Surrogate-model predictions

We ran ML-r2SCAN+rVV10 on Hf₃Te₂ (001) [I4/mmm] deposited on HfZrO₄ (001) [P1̄] [baddeleyite (001)] (remark: this method failed a lab check: work of separation) and found that its work of interfacial separation is 0.62 J/m².
We ran ML-r2SCAN+rVV10 on MoGe₂ (001) [Pnma] deposited on PtSn₂ (110) [Fm3̄m] and found that its work of interfacial separation is 2.1 J/m².
When Nb (111) [Im3̄m] deposited on PtTe₂ (0001) [P3̄m1] is calculated with ML-r2SCAN+rVV10, the work of interfacial separation is 2.36 J/m².
When Ni (100) [Fm3̄m] deposited on IrSi (011) [Pnma] is calculated with ML-r2SCAN+rVV10, the work of interfacial separation is 3.71 J/m².